Estimates, from a fitted model

ML-estimated average atomic volume [Å³]
Te$_2$C$_6$H$_4$SBr$_5$N, 19.79
LaTlHgAs$_3$O$_9$, 16.45
Ti3BF15, 13.58
Hf$_9$P$_8$Ti$_2$, 17.02
Cs$_2$AgBi$_{0.49}$Sb$_{0.51}$Br$_6$, 36.0
TlLiSe2 (P-31m), 25.9
MgGe$_4$Pt$_6$ (P$\bar{6}$m2), 15.95
CuGa$_{0.61}$Fe$_{0.39}$O$_2$ (R$\bar{3}$m), 11.22
GdSiI, 27.7
Na5Nb3O3F14, 14.32
ordered Na$_{0.5}$Li$_{0.5}$H$_2$SNO$_3$, 10.73
NiI6C2SOF2 (P-1), 29.8
C$_{11}$Cs$_4$F$_4$P$_2$, 22.0
LiH4C3S4Br, 16.26
SiMg4Br4O4, 18.05
Fe$_3$Ge$_4$Zn, 14.16